# Approximate values from a learned model for materials that may not exist (not simulated directly)

Q: What does ML-r2SCAN with HSE06 band edges give for Nb5Te4 on CdZnTe2(110) (remark: this method failed a lab check)?
A: The electron Schottky barrier is 0.80 eV.

Q: What does ML-r2SCAN with HSE06 band edges give for InGaP2(110) covered by LaRu2 (remark: this method failed a lab check)?
A: The electron Schottky barrier is 0.75 eV.

Task: estimate the ML-r2SCAN with HSE06 band edges result for NiP3 on GaAs(001) (remark: this method failed a lab check).
Answer: electron Schottky barrier 0.65 eV

Q: What does ML-r2SCAN with HSE06 band edges give for 6H-SiC(0001) covered by NiAl (remark: this method failed a lab check)?
A: The electron Schottky barrier is 1.05 eV.

Task: estimate the ML-r2SCAN with HSE06 band edges result for CdS(000-1) covered by Hf3Rh5 (remark: this method failed a lab check).
Answer: electron Schottky barrier 0.34 eV

Q: What does ML-r2SCAN with HSE06 band edges give for Co on CdS(0001) (remark: this method failed a lab check)?
A: The electron Schottky barrier is 0.17 eV.

Q: What does ML-r2SCAN with HSE06 band edges give for Ni2In3 on AlGaN2(000-1) (remark: this method failed a lab check)?
A: The electron Schottky barrier is 2.62 eV.

Q: What does ML-r2SCAN with HSE06 band edges give for H-terminated diamond(110) covered by Sb (remark: this method failed a lab check)?
A: The electron Schottky barrier is 4.91 eV.

Q: What does ML-r2SCAN with HSE06 band edges give for Ge(110) covered by Au3Cu (remark: this method failed a lab check)?
A: The electron Schottky barrier is 0.64 eV.

Task: estimate the ML-r2SCAN with HSE06 band edges result for diamond(110) covered by Ta3Sn (remark: this method failed a lab check).
Answer: electron Schottky barrier 4.37 eV

Task: estimate the ML-r2SCAN with HSE06 band edges result for ZrRu on 4H-SiC(0001) (remark: this method failed a lab check).
Answer: electron Schottky barrier 1.39 eV

Task: estimate the ML-r2SCAN with HSE06 band edges result for AlN(000-1) covered by NiGe (remark: this method failed a lab check).
Answer: electron Schottky barrier 2.68 eV